zinc monosulfide (ZnS) in P63mc, hexagonal, Na_i, in the growth that favours it most; ML-r2SCAN+rVV10 with HSE06 band edges (remark: further charges may be stable); defect formation energy at mid-gap 1.03 eV
Sn2SiP3 in C2/m, P vacancy, in the growth that favours it most; ML-r2SCAN+rVV10 with HSE06 band edges (remark: further charges may be stable); defect formation energy at mid-gap 1.61 eV
BaGd2O4 in P63, hexagonal, Gd_i, in the growth that favours it most; ML-r2SCAN with HSE06 band edges (remark: further charges may be stable); defect formation energy at mid-gap 0.49 eV
Ca5Si2N6 in C2/m, monoclinic, Y_Ca, in the growth that favours it most; ML-r2SCAN with HSE06 band edges (remark: further charges may be stable); defect formation energy at mid-gap 0.12 eV
grossular (Ca3Al2Si3O12), substitutional vanadium on the Si site, in the growth that favours it most; ML-r2SCAN with HSE06 band edges (remark: further charges may be stable); defect formation energy at mid-gap 0.40 eV
Mg2Ge3O8 in C2/m, monoclinic, Al_Ge, in the growth that favours it most; ML-r2SCAN with HSE06 band edges (remark: further charges may be stable); defect formation energy at mid-gap 0.56 eV
KCuTiS3 in P21/c, La on K's site, in the growth that favours it most; ML-r2SCAN with HSE06 band edges (remark: further charges may be stable); defect formation energy at mid-gap 0.58 eV
BeCa2PtO5 in P21/m, Pt on Ca's site, in the growth that favours it most; ML-r2SCAN with HSE06 band edges (remark: further charges may be stable); defect formation energy at mid-gap 2.38 eV